Surrogate-model predictions

Q: What does ML-r²SCAN+rVV10 give for Fm-3m Th(110) deposited on P42/mnm GeO2(110) (remark: this method failed a lab check: work of separation)?
A: The work of separation is 2.5 J/m².